Machine-learning estimates for materials that may not exist (not calculations):

Formula	Symmetry	System	Method	Remark	Result
monoclinic C6H6Br2KNO3S	P21/c	-	ML-r2SCAN+rVV10	-	effective mass of holes 8 m_0
SnTiW4	F-43m	-	ML-DFT (r2SCAN)	-	shear modulus 98 GPa
TiCuGe2	P4/nmm	(112) surface	ML-DFT (r2SCAN)	-	oxygen adsorption energy calculated with the r²SCAN functional -1.1 eV
tetragonal HoTaGa	P4/nmm	Ho–Ta antisite pair, charge: 0	ML-DFT (r2SCAN)	-	site-exchange energy for two neighboring atoms 1.7 eV
amorphous Zr45Al31Hf24 oxide	-	-	ML-r2SCAN with HSE06's shift	a learned potential made the glass; this method failed a lab check	predicted Tauc gap 5.3 eV
monoclinic CuAs2O6(110) slab	C2/c	-	ML-r2SCAN+U+rVV10	-	ionisation energy 8.1 eV
a-As–Te–Se (22 at.% As, 13 at.% Te and 65 at.% Se)	-	-	ML-r2SCAN+D3	a learned potential made the glass	formation energy per atom (ΔEf) 0.0 eV atom⁻¹
monoclinic MgPbO4	P2/c	V_O^0 center, at the O-rich extreme	ML-DFT (r2SCAN)	-	formation energy 0.7 eV
Pbcn Rh2O3(001) on F-43m ErAuSn(110)	-	-	ML-r2SCAN+rVV10 with HSE06 band edges	4f levels left out	valence-band offset (Rh2O3 minus ErAuSn) -1.5 eV
tetragonal AgHg2Se(110) slab	I4mm	-	ML-r2SCAN+rVV10	-	work function Φ 4.5 eV
Ba2Ti3O8	P4332	-	ML-DFT (r2SCAN)	-	average linear thermal expansion coefficient at 300 K 8 ppm/K
hexagonal AgCoS2	P63/mmc	S_i center, at the chemical potential limit most favorable to the defect	ML-r2SCAN+rVV10 with HSE06 band edges	further charges may be stable	ΔHf (EF = E_VBM + Eg/2) 2.4 eV
ZnCdTe (56.25% Zn)/In0.125Al0.625Ga0.25Sb, coherently strained to (001)-oriented ZnTe	-	-	ML-HSE06 with spin–orbit coupling	this method failed a lab check	valence-band offset (Zn0.5625Cd0.4375Te minus In0.125Al0.625Ga0.25Sb) -0.5 eV
TaMn deposited on ZrO2	-	-	ML-DFT (r2SCAN)	a learned potential made the glass	work of adhesion Wad for rigid separation 3.5 J m⁻²
monoclinic NaB4C2N3	C2/c	-	ML-hybrid DFT (HSE06)	-	predicted band gap 2.8 eV
Sc3MgAg	Cmcm	(151) surface	ML-DFT (r2SCAN)	-	surface energy per unit area 1.2 J m⁻²
orthorhombic Li2Hf2Tl2TePt2Pb	Ibca	temperature: 300	ML-r2SCAN+rVV10	-	κL (avg., isotopically pure, 300 K, r2SCAN-BTE) 1.4 W/m-K
Sr4PS2Cl	I4/mmm	-	ML-r2SCAN+rVV10	-	K0 46 GPa
monoclinic P2O3(010) slab	P21/c	-	ML-r2SCAN+rVV10	-	ionisation energy 6.2 eV
P63/m Si3N4(10-10) on Pbam PbZrO3(100), fit 3	-	-	ML-r2SCAN+rVV10	this method failed a lab check	interfacial work of separation 1.6 J m⁻²
NaLiSnO3	C2/m	-	ML-hybrid DFT (HSE06)	-	predicted band gap 4.8 eV
MgSTe (56.25% Te)/InAs, coherently strained to (110)-oriented CdSe0.6875Te0.3125	-	-	ML-HSE06 with spin–orbit coupling	this method failed a lab check	valence-band offset (MgS0.4375Te0.5625 minus InAs) -1.0 eV
Hg(PF6)Br	P1	-	ML-r2SCAN+rVV10	-	effective mass of holes 6 m_0
orthorhombic KCdInSb2	Pnma	-	ML-HSE06+D3	-	E_f -0.3 eV atom⁻¹